| Crystal | Space group | Case | Theory | Remark | Result |
|---|---|---|---|---|---|
| RhPt4Cu3 | I4/mmm | - | ML-r²SCAN | - | hyperbolic bandwidth 0.000 eV |
| PaTlV4FeSbO14 | I222 | at 300 K | ML-r2SCAN+U | - | percentage contribution of tunneling to thermal conductivity 28.6 |
| Ag2BiNi2V3O12 | I41/acd | - | ML-r2SCAN+U | - | vibrational free energy at 50 K 64.3 meV atom⁻¹ |
| Li2Cr2Pd6RuO15 | R3 | - | ML-r²SCAN | - | elastic modulus 189 GPa |
| ordered Na2.5Li0.5AlF6 | P-1 | - | ML-r²SCAN | - | elastic stiffness C66 33.4 GPa |
| Ir(001) on SnO(001) | - | - | ML-r2SCAN+rVV10 | this method failed a lab check | contact angle θ 106 deg |
| ordered Ba0.5Sr0.5Te0.25S0.75 | P-1 | - | ML-r2SCAN+rVV10 | - | predicted hydrostatic deformation potential of the lowest direct gap (dE/d ln V) 2.44 eV |
| NbIr(101) (P4/mmm)/Al2O3(01-12) (R-3c) interface, coincidence cell 2 | - | - | ML-r2SCAN+rVV10 | - | shortest nearest-neighbor distance across the interface 2.08 Å |
| C10H22O4SeSn2 | P-1 | - | ML-r2SCAN+rVV10 | - | elastic modulus 13.4 GPa |
| ZnCu3AgO6 | Imm2 | - | ML-r²SCAN | - | Im ε_inter at ħω = 1 eV 8.1 |
| Rb4GeO4 | P-1 | - | ML-r²SCAN | - | vibrational free energy at 50 K 41.4 meV atom⁻¹ |
| Ho3Rh2Zn4 | C2/m | - | ML-r²SCAN | - | ρλ product along the best axis 12.2 ×10⁻¹⁶ Ω m² |